Approximate values from a learned model (not simulated directly):

1. CuAl3As2Se2 [P-4m2], Mn on Cu's site, in the growth that favours it most: ML-r²SCAN with HSE06 band edges (remark: further charges may be stable) formation energy with Fermi level in mid gap 0.42 eV
2. Cs<sub>9</sub>Ca<sub>12</sub>Te<sub>6</sub>As<sub>7</sub> [C2], Sb<sub>Te</sub>, growth conditions most conducive to defect formation: ML-r²SCAN+rVV10 with HSE06 band edges (remark: further charges may be stable) formation energy with Fermi level in mid gap 0.59 eV